# Estimates from a network trained on simulations for materials that may not exist

Ag2GeBr4 (Fdd2) by ML-r2SCAN+rVV10 → CBM effective mass 0.69 m0
Ba2RhHfO6 (Fm-3m, No. 225) by ML-r2SCAN → formation enthalpy -2.75 eV atom⁻¹
YMgAlTe3 (Cmcm, No. 63), (130) slab, from the bulk band edges by ML-HSE06 → VBM depth below vacuum 4.32 eV
SnTaV$_3$O$_{12}$ (R3c) by ML-evGW0 → predicted energy gap 5.15 eV
In$_7$Sb$_8$ (C2/m) by ML-r2SCAN → formation enthalpy -0.06 eV atom⁻¹
Sc2Al5Ge6 (Cmmm), (101) surface by ML-r2SCAN → electron work function 4.25 eV
CuRhAsO$_6$ (P$\bar{3}$1c) by ML-r2SCAN → predicted energy gap 0.00 eV
PmMn$_3$Co$_2$Au$_4$ (Pmma) by ML-PBEsol + spin-orbit coupling → intrinsic resistivity at 300 K 43.7 μΩ cm
413 MAX phase AlTi$_4$N$_3$ by ML-r2SCAN → mean linear CTE at 300 K 7.2 ppm/°C
BeRh$_2$Se$_4$ (Fd$\bar{3}$m), rhodium antisite on the beryllium site by ML-HSE06 (remark: further charges may be stable) → acceptor level (0/−) above E$_v$ 0.92 eV
LiH$_2$I (Cmcm) by an ML model of an optimally tuned hybrid with spin-orbit coupling → predicted energy gap 7.38 eV
GeTe$_2$O$_6$ (Pbcn) by ML-r2SCAN → bulk modulus K 69 GPa
amorphous Ga$_{79}$Al$_7$P$_{14}$ (at.%) by ML-r2SCAN (remark: a learned potential made the glass) → energy of formation 0.03 eV atom⁻¹
C$_{12}$H$_{20}$Ca$_2$MgN$_6$O$_{22}$ (P$\bar{1}$) by ML-HSE06 → predicted energy gap 4.29 eV
1L ZrNCl supported on ZrSiS by ML-r2SCAN+rVV10 → work of adhesion W$_{adh}$ for rigid separation 0.24 J m-2
TmTcN$_2$ (Pnma) by ML-HSE06 (remark: 4f levels left out) → predicted energy gap 0.05 eV
Na$_4$U$_3$NpN$_8$(10$\bar{1}$7) slab (R$\bar{3}$m) by ML-r2SCAN → surface energy γ 0.86 J m-2
Cd(O2)3 (C2/c), neutral O vacancy, O-rich by ML-r2SCAN → ΔE$_f$ 0.29 eV
CsTe$_2$(NO$_2$)F$_{14}$ (P$\bar{1}$) by ML-r2SCAN+rVV10 → bulk modulus K 15.6 GPa
Ti2InAs (P63/mmc), neutral In vacancy, In-rich by ML-r2SCAN → ΔE$_f$ 2.19 eV
Cu$_6$CoF$_{12}$(1$\bar{1}$2) slab (P$\bar{1}$) by ML-r2SCAN+U+rVV10 → surface energy γ 0.49 J m-2
Nd$_2$MgSnO$_6$ (R$\bar{3}$) by ML-r2SCAN+U → modulus of rigidity (G) 72 GPa
ScCu5Sn2 (P4/mmm) by ML-r2SCAN → formation enthalpy -0.11 eV atom⁻¹
Ba$_2$OS (Pmn2$_1$) by ML-r2SCAN+U → predicted energy gap 2.49 eV
Ta$_4$ZnCdN$_4$O$_4$ (P3), calculated at 300 K by ML-r2SCAN → lattice contribution to thermal conductivity in the isotopically pure limit 6.0 W/mK
Ga$_{0.5625}$In$_{0.4375}$As/Al$_{0.9375}$In$_{0.0625}$As interface on a (001) AlAs$_{0.625}$Sb$_{0.375}$ substrate by ML-HSE06 + spin-orbit coupling (remark: this method failed a lab check) → conduction band lineup (In$_{0.0625}$Al$_{0.9375}$As measured from In$_{0.4375}$Ga$_{0.5625}$As) 0.63 eV
BiPS$_3$ (P2/m), sulfur diffusing interstitially, path: the easiest by ML-r2SCAN+rVV10 on a learned potential's paths → activation energy for migration 0.55 eV
CaHf$_{0.25}$Zr$_{0.75}$O$_3$/SrTi$_{0.5}$Hf$_{0.5}$O$_3$ interface on a (001) KTaO$_3$ substrate by an ML model of a dielectric-dependent hybrid + spin-orbit coupling (remark: this method failed a lab check) → conduction band lineup (SrHf$_{0.5}$Ti$_{0.5}$O$_3$ measured from CaZr$_{0.75}$Hf$_{0.25}$O$_3$) -1.26 eV
Ga(NH$_3$)$_2$Cl$_3$ (C2/m) by ML-r2SCAN+rVV10 → CBM effective mass 0.49 m0
Np(P2S6)2 (I41/a), neutral S vacancy, S-rich by ML-r2SCAN → ΔE$_f$ 0.89 eV
Fr$_3$P$_3$O$_8$ (P$\bar{3}$m1) by ML-r2SCAN+U → formation enthalpy -2.38 eV atom⁻¹
Ti$_2$NSb(10$\bar{1}$2) slab (P6$_3$/mmc) by ML-r2SCAN → electron work function 3.68 eV